Ni21InSi20 in Pm-3m by ML-r2SCAN meta-GGA => daylight through a 10 nm film 24 %
Ni2MgO3 in Pmmn, No. 59, temperature: 300 K by ML-r2SCAN meta-GGA => heat capacity weighted anharmonic linewidth percent of frequency 1.2